Machine-learning estimates, not calculations

Sr(0001) [P63/mmc] on a SrZnF4(112) [I41/a] substrate
functional: ML-estimated r2SCAN+rVV10
remark: this method failed a lab check: work of separation
interface separation energy: 1.54 J/m²

GeS(100) [Pnma] on a KPrO2(0001) [R-3m] substrate
functional: ML-estimated r2SCAN+rVV10
interface separation energy: 0.31 J/m²

FePt(100) [P4/mmm] on a Sr2ZnN2(001) [I4/mmm] substrate
functional: ML-estimated r2SCAN+rVV10
remark: this method failed a lab check: work of separation
interface separation energy: 1.44 J/m²

Pb(111) deposited on rock salt-structured KCl(001)
functional: ML-estimated r2SCAN+rVV10
remark: this method failed a lab check: a work of adhesion's change between two substrates
work of interfacial separation per unit area: 0.23 J/m²

TiRu(110) [Pm-3m] on a TaB2(10-11) [P6/mmm] substrate
functional: ML-estimated r2SCAN+rVV10
interface separation energy: 4.48 J/m²

AgAlO2(10-10) [P63/mmc] on a Ba2ZrO4(001) [I4/mmm] substrate
functional: ML-estimated r2SCAN+rVV10
interface separation energy: 0.61 J/m²

Cu(100) [Fm-3m] on a PbS(110) [Fm-3m] substrate
functional: ML-estimated r2SCAN+rVV10
remark: this method failed a lab check: work of separation
interface separation energy: 1.37 J/m²

F-43m ZnTe(110) on Ima2 Sr2In2O5(100)
functional: ML-estimated r2SCAN+rVV10
interface separation energy: 1.68 J/m²

Cu2SiSe3(010) [Cc] on a BiAlO3(11-20) [R3c] substrate
functional: ML-estimated r2SCAN+rVV10
interface separation energy: 1.33 J/m²

NbP(101) [I41md] on a Ni3N(11-21) [P6322] substrate
functional: ML-estimated r2SCAN+rVV10
interface separation energy: 3.73 J/m²

TiC(100) [Fm-3m] on a NbN(10-10) [P-6m2] substrate
functional: ML-estimated r2SCAN+rVV10
interface separation energy: 1.19 J/m²

PtGe2(010) [Pnnm] on a TiO2(100) [P42/mnm] substrate
functional: ML-estimated r2SCAN+rVV10
remark: this method failed a lab check: work of separation
interface separation energy: 0.69 J/m²

P63/mmc Ta2GaC(0001) on P63/mmc Hf(0001)
functional: ML-estimated r2SCAN+rVV10
interface separation energy: 5.22 J/m²

Hf2S(0001) [P63/mmc] on a WSe2(0001) [P63/mmc] substrate
functional: ML-estimated r2SCAN+rVV10
remark: this method failed a lab check: work of separation
interface separation energy: 2.03 J/m²

CsF(100) [Fm-3m] on a RbSmS2(0001) [R-3m] substrate
functional: ML-estimated r2SCAN+rVV10
interface separation energy: 0.23 J/m²

Cmcm ScGe2(010) on Fm-3m YB12(110)
functional: ML-estimated r2SCAN+rVV10
interface separation energy: 2.75 J/m²

La(0001) [P63/mmc] on a V6C5(0001) [P3112] substrate
functional: ML-estimated r2SCAN+rVV10
interface separation energy: 3.32 J/m²

MgB2(10-11) [P6/mmm] on a SrNiF6(11-20) [R-3m] substrate
functional: ML-estimated r2SCAN+rVV10
remark: this method failed a lab check: work of separation
interface separation energy: 5.19 J/m²

Ga(111) [Cmce] on a WSe2(0001) [P63/mmc] substrate
functional: ML-estimated r2SCAN+rVV10
remark: this method failed a lab check: work of separation
interface separation energy: 0.47 J/m²

NbAs(001) [I41md] on a ZrO2(110) [Pca21] substrate
functional: ML-estimated r2SCAN+rVV10
remark: this method failed a lab check: work of separation
interface separation energy: 2.19 J/m²

TbN(100) [Fm-3m] on a Si(100) [Fd-3m] substrate
functional: ML-estimated r2SCAN+rVV10
interface separation energy: 1.73 J/m²

Ta(110) [Im-3m] on a Sr3Ti2O7(001) [I4/mmm] substrate
functional: ML-estimated r2SCAN+rVV10
remark: this method failed a lab check: work of separation
interface separation energy: 1.88 J/m²

Ir(110) [Fm-3m] on a Cu3Ge(001) [Pmmn] substrate
functional: ML-estimated r2SCAN+rVV10
interface separation energy: 4.1 J/m²

Pd2Si(10-10) [P-62m] on a SrMg2Bi2(10-11) [P-3m1] substrate
functional: ML-estimated r2SCAN+rVV10
remark: this method failed a lab check: work of separation
interface separation energy: 1.4 J/m²